Surrogate-model predictions

ML-predicted HSE06 predicts that a rhenium atom occupying a tin site next to tungsten in place of one tin atom in litharge-type SnO has a binding energy at E_F = the valence band's top of -0.74 eV.
ML-estimated HSE06 predicts that a complex of the Zr vacancy and the Cl_i defect at nearest-neighbour separation in zircon (ZrSiO4) has a binding energy (positive if they attract) (v_Zr(-4) + Cl_i(+1) → v_Zr–Cl_i(-3)) of 3.91 eV.